We used a machine-learned model to estimate what the named method would give for every value below; these are not calculations or measurements. Some random noise has been added.

Evaluating the E_b for neutral pair from neutral constituents (positive means attraction) for the (Bi(O)–Cr(i)) defect complex in beta-Ga2O3 with ML-DFT-HSE06 gives about 1.1 eV.
The binding energy E_b (neutral defects, energy released on pairing) for N on O's site next to interstitial Al in monoclinic ZrO2 (P21/c), according to ML-DFT-HSE06, is 4.1 eV.
The ML-DFT-HSE06 functional places the binding energy (positive if they attract) (between neutral defects) for the Al-Bi pair (Al_i–Bi_B) in BN (boron nitride) (F-43m) at -0.3 eV.
The binding energy (neutral defects, > 0 is attractive) for the complex formed by a B vacancy and vanadium incorporated on the B sublattice in zinc blende BN, according to ML-DFT-HSE06, is 5.69 eV.
For reference, the ML-DFT-HSE06 E_bind (neutral pair from neutral constituents, energy cost of separating the pair) for silicon replacing oxygen paired with tellurium replacing oxygen in rutile germanium dioxide is -1.2 eV.
If ML-DFT-HSE06 is used for an interstitial Mn atom adjacent to a N substitutional on O in tetragonal SnO, the resulting pairing energy (> 0 is attractive) for neutral pair from neutral constituents is about 1.3 eV.
For a pair made of Fe at an interstitial site and Se at the N position in alpha-GaN, ML-DFT-HSE06 gives the binding energy (positive if they attract) (between neutral defects) as 0.4 eV.
ML-DFT-HSE06 predicts the association energy (energy cost of separating the pair) for neutral pair from neutral constituents for a Cu–N defect pair (Cuᵢ–Nᵢ) in rhombohedral LaAlO₃ to be 4.2 eV.
[ML-DFT-HSE06] The pairing energy for neutral pair from neutral constituents (energy released on pairing) for the gold-niobium pair (Au$_{i}$–Nb$_{Ca}$) in cubic calcium fluoride is 4.27 eV.
The ML-DFT-HSE06 result for the neutral-pair binding energy of a pair of adjacent defects in 1L-MoTe2 comprising an extra Li atom on the monolayer and Ru at a site normally held by Te is about 1.5 eV.
If ML-DFT-HSE06 is used for a complex of an extra F atom on the monolayer and a single Sn atom replacing Mo at nearest-neighbour separation in 1L-MoS2, the resulting neutral-state binding energy is about 1.0 eV.
For the binding energy (neutral pair from neutral constituents, positive if bound) of Si on N's site next to interstitial Pt in wurtzite AlN (P63mc), ML-DFT-HSE06 yields about 6.05 eV.
The binding energy E_b for neutral pair from neutral constituents (energy released on pairing) that ML-DFT-HSE06 assigns to a pair made of a Ta substitutional on W and an As substitutional on S (TaW–AsS) in 2H-WS₂ is 0.2 eV.
Here the E_bind (neutral defects, isolated defects minus complex) for the complex formed by Bi substituting for O and an interstitial W atom (Bi_O–W_i) in anatase O2Ti is given by ML-DFT-HSE06 as 1.94 eV.
The E_bind (energy released on pairing) for neutral defects obtained with ML-DFT-HSE06 for Sb on O's site next to interstitial B in wurtzite ZnO (P63mc) is 1.27 eV.
